Estimates from a network trained on simulations for possibly hypothetical materials (not calculations)

* non-crystalline Si0.58Al0.42O0.648N0.761: ML-DFT (r2SCAN) (remark: a learned potential made the glass) static dielectric constant 8.2
* non-crystalline 43.9HfO2-40.5SnO2-15.6Y2O3 (mol%): ML-DFT (r2SCAN) (remark: a learned potential made the glass) static dielectric constant 17.4